Machine-learning estimates for real and hypothetical materials

We ran ML-r²SCAN on neutral V_N in Sc₂MnSi₆WN₁₁ (space group R3m) (N-rich limit) and found that its energy of formation is 3.09 eV.

When Ca₃Mg₇Al₂ (space group R3̄m) is calculated with ML-r²SCAN, the bulk modulus is 36.8 GPa.

When Ge₈S₁₈Se₆₇Te₇ glass is calculated with ML-r²SCAN (remark: a learned potential made the glass), the total dielectric constant (electronic + ionic) is 8.6.

We ran ML-r²SCAN on V₂CoNiIr₂Al₂ (space group P4̄m2) and found that its bulk modulus is 227 GPa.

We ran ML-r²SCAN on the (B_Ge + Ge_B) defect complex in Cr₅Ge₃B (space group P6₃/mcm) (charge: 0) and found that its ΔE for site exchange of a nearby atom pair is 2.27 eV.

When Ac6Te5Se (space group C2/m) is calculated with ML-r²SCAN, the predicted electronic band gap is 0.00 eV.

When Y₂C in contact with β-Ga₂O₃(2̄01) is calculated with ML-r²SCAN with HSE06 band edges (remark: this method failed a lab check), the barrier height ΦBn is -0.22 eV.

When TlScSiO4 (space group Pnma) is calculated with ML-r²SCAN (remark: without LO-TO splitting), the highest-frequency Γ mode without LO–TO splitting is 1017 cm-1.

When amorphous Hf55Al45 oxynitride with 46% N is calculated with ML-r²SCAN with HSE06's shift (remark: a learned potential made the glass; this method failed a lab check), the predicted Tauc optical gap is 3.66 eV.

When Pd₂Ge in contact with Si(001), with interfacial Ga is calculated with ML-r²SCAN with HSE06 band edges (remark: this method failed a lab check), the barrier height ΦBn is 0.61 eV.

When HfMg₃Ti₃Sn₂ (space group P4/mmm) is calculated with ML-r²SCAN, the ρ(300 K) is 60 μΩ·cm.

We ran ML-HSE06 on Snᵢ in zinc tin phosphide (space group I4̄2d) (remark: further charges may be stable) and found that its (+/0) level relative to the valence band maximum is 1.10 eV.

We ran ML-r²SCAN+rVV10 on an YCu₅(101̄0)/AlF₃(101̄4) stack, fit 2 (remark: this method failed a lab check) and found that its ideal work of separation is 1.29 J m-2.

When Fe in Pt at 850 K is calculated with ML-r²SCAN, the ΔG_seg (bulk → GB) is 0.09 eV.

When LaScO3/PbSnO3 on KTa0.75Nb0.25O3(001) is calculated with an ML model of a dielectric-dependent hybrid + SOC (remark: this method failed a lab check), the conduction band offset ΔEc (positive if lower in LaScO₃) is -2.59 eV.

When B₁₅N₁₁O₉Sc₆₅ glass (ρ = 2.371 g/cm³) is calculated with ML-r²SCAN+rVV10 (remark: a learned potential made the glass), the Young modulus is 106 GPa.